{"formula": "Au3MgSb2", "sg": "P-1", "xc": "ML-r2SCAN meta-GGA", "formation energy [eV/atom]": -0.18}